Note: every value here is a machine-learned estimate of the named method's result; none was calculated or measured. Some random noise has been added.

System: TiN(001) in contact with Ti-ended aluminium diboride-type TiB2(0001) across an interface containing 9.5 atoms of S per square nanometre (remark: not checked against measurements); functional: surrogate r2SCAN; relaxed separation work (lower of the values for leaving the impurity on the film or on the substrate): 0.92 J/m2.
For the relaxed film-substrate work of separation of the Pd(001)/W-ended CuAl2-type W2B(001) stack with 4.9e14 atoms/cm² of Zr between the layers (remark: this method has passed no lab check, and failed one on pairs that react), surrogate r2SCAN+rVV10 yields 4.5 J/m2.
Evaluating the relaxed adhesion energy (work per area to split the interface, minimized over which surface keeps the impurity) for Fe(110) in contact with NaCl(110) (rock salt structure) across an interface containing H impurities at 1.1e15 cm⁻² (remark: not checked against measurements) with surrogate r2SCAN gives 0.1 J/m².
Estimated minimum segregation energy (interface minus semiconductor interior, at the most favourable site) for one N atom in place of a host Si atom at the junction of LaGe and SiGe(001) (remark: an idealized interface) (surrogate r2SCAN): -1.78 eV.
Surrogate HSE06 | the S interstitial immediately neighbouring substitutional P on the O site in bixbyite Y2O3 (remark: all defects neutral) | defect-defect binding energy | 2.8 eV
Surrogate HSE06 binding energy (neutral pair relative to its separate neutral parts, positive if bound) for Sb on the W sublattice and O substituting for Se side by side in WSe2 (P63/mmc): about 0.32 eV.
The surrogate r2SCAN number for the segregation energy (energy change on moving the dopant from inside the semiconductor to its most stable interface site) of one Mg atom in place of a host Ge atom at the buried interface of Re-covered Ge(001) (remark: an idealized interface) is -2.3 eV.
For the AlBi2V cluster in Si (Fd-3m), the full dissociation energy (cost of separating the cluster into a vacancy and individual dopants, all neutral) at the surrogate HSE06 level of theory is about 5.0 eV.
